At the ML-r²SCAN level, AlV2CrNi2 in P1 shows a ρλ product along the best axis of 22.7 ×10⁻¹⁶ Ω m².
At the ML-DD-RSH-CAM level, an I monovacancy in PtOI2 in Pca21 (remark: further charges may be stable) shows a donor ionization energy (+/0) of 0.75 eV.
According to ML-r²SCAN, Y2AgIrO6 in R-3 has an electron effective mass m_n* (density of states) of 6.3 m₀.
According to ML-r2SCAN+U, BaCo2(VO4)2 in R-3 (at 300 K) has a C_v-weighted anharmonic phonon linewidth as % of frequency of 2.41.
At the ML-r²SCAN level, HfNiCo2 in P-62m shows a lowest plasmon frequency of 13.9 eV.
According to ML-r2SCAN shifted to the HSE06 gap, Zn2NpO3 in C2/m has an Abbe number of 7.5.
According to ML-r²SCAN, NaLa3SnSe7 in P63 has a Fröhlich α (electrons) of 1.93.
According to ML-r2SCAN+rVV10, MgMnSb2Te4Se in P-1 has a bandwidth of the spin-wave dispersion of 6.1 meV.
At the ML-r2SCAN with HSE06 band edges level, a Ca-on-Na substitution in Na14Cd2O9 in P-3 (in the growth that favours it most) (remark: further charges may be stable) shows an energy of formation for net charge 0 with the electron chemical potential at the VBM of 1.14 eV.
At the ML-r²SCAN level, yttrium phosphate in I41/amd shows a m_n* parallel to the (001) plane of 2.24 m₀.
According to ML-r2SCAN+rVV10 and HSE06, Ni3(SeO3)2Cl2 in C2/m has a sub-bandgap reflectance of 0.097.
According to ML-r2SCAN+U, RbFeRhP2O8(OH) in P21/c has a DOS effective mass m*_DOS (holes) of 8.4 m₀.